compound	symmetry	system	functional	result
PtS	P42/m	(121) surface	ML-r2SCAN	E_vac − E_VBM 5.64 eV
NiGeF4	Pmn21, No. 31	-	ML-r²SCAN+U	effective hole mass 4.2 mₑ